crystal	symmetry	method	spontaneous magnetization [T]
Sr₁₉Co₃Ir₂Au₄	Ibam, #72	ML-r2SCAN+rVV10	0.011